formula  functional  dipole potential step across the interface [eV]
P213 RuSi(100) on P63/mmc InGaO3(0001)  ML-r2SCAN+rVV10  -0.07
R-3c Zr3O(0001)/P-3m1 La2O3(0001)  ML-r2SCAN+rVV10  2.35